crystal & symmetry & theory & rigidity modulus [GPa] \\
\hline
Ga1 Nb4 Se4 Te4 & F4̄3m & ML-r2SCAN+rVV10 & 30.7 \\
MgSc2Co8B8Rh & P4/mmm & ML-DFT (PBEsol) & 124 \\
BaCa(O2)2 & Pca21 & ML-DFT (r2SCAN) & 34.7 \\
C1 Fe2 Si1 Ti3 & R3m & ML-DFT (r2SCAN) & 115 \\
Mg1 Mn2 N1 Zn1 & R3 & ML-DFT (r2SCAN) & 64 \\
ordered Cd₇Se₆.₅S₁.₅ & C2/m & ML-DFT (r2SCAN) & 20.0 \\
Co2 Ge1 Ta1 & Fm3̄m & ML-DFT (r2SCAN) & 70 \\
ordered Zr₀.₅Ti₀.₅Te₂ & C2/m & ML-r2SCAN+rVV10 & 19.6 \\
Mg2 Ra1 & Pnma & ML-DFT (r2SCAN) & 10.4 \\
H₂₇C₂₁N₂O₅F₇ & P2₁2₁2₁ & ML-DFT (r2SCAN) & 4.71 \\
CrRhGa2 & Fm-3m & ML-DFT (PBEsol) & 52 \\
YLaSc8Ru6Sb2 & P4mm & ML-DFT (r2SCAN) & 50 \\
CuMg5O6 & C2/m & ML-r2SCAN+U & 113 \\
As2 O5 & Pmmn & ML-r2SCAN+U+rVV10 & 55 \\
Ag2 Ir2 La1 Sn2 & I4/mmm & ML-DFT (r2SCAN) & 37.4 \\
Sr2LaCu2O7 & I4/mmm & ML-DFT (r2SCAN) & 75 \\
Ge1 Li1 S1 Se1 & P2₁ & ML-hybrid DFT (HSE06) & 13.3 \\
B1 C9 Fe22 Ga1 & Cm & ML-DFT (r2SCAN) & 91 \\
Ge4 Hg1 Mn1 Se8 Si1 & Ibam & ML-DFT (r2SCAN) & 13.5 \\
V11MoIr6Pd3Ru2 & I4/mmm & ML-DFT (r2SCAN) & 110 \\
Mg1 O7 S2 Sn2 & P4/mbm & ML-DFT (r2SCAN) & 23.5 \\
Na1 Pd2 & Fd3̄m & ML-DFT (r2SCAN) & 42.6 \\
Br1 O2 Pa1 & Pmn2₁ & ML-r2SCAN+rVV10 & 29.4 \\
Na1 Rh1 Si1 & P4/nmm & ML-DFT (r2SCAN) & 33.6 \\